Output of a DFT surrogate for known or invented materials:

Calculations on W3Sr2Rb12S17 (P222) with ML-HSE yield an optical permittivity ε_opt of 3.4.
Calculations on NpRb2CsF6 (C2/m) with ML-HSE yield an optical permittivity ε_opt of 2.1.
Calculations on C7H7ClO2S (P2_1/c) with ML-HSE yield an optical permittivity ε_opt of 2.8.
With ML-r2SCAN and r2SCAN+rVV10, we obtain for InGdSeSBr2 (P2_12_12) an optical permittivity ε_opt of 4.9.